Estimates for ideal, clean interfaces

{"compound": "hexagonal Sc5Ge3(0001)/bcc Mo(111) junction", "method": "estimated r2SCAN+rVV10", "ideal work of separation [J m⁻²]": 4.07}
{"compound": "HfO2(011) (Pbca)/tetragonal KAgO(101) junction", "method": "estimated r2SCAN+rVV10", "ideal work of separation [J m⁻²]": 1.3}
{"compound": "hexagonal Mg(10-11)/cubic LiZn(111) junction", "method": "estimated r2SCAN+rVV10", "ideal work of separation [J m⁻²]": 1.18}
{"compound": "P6/mmm YSi2(10-11) on Im-3m Nb(110)", "method": "estimated r2SCAN+rVV10", "ideal work of separation [J m⁻²]": 3.44}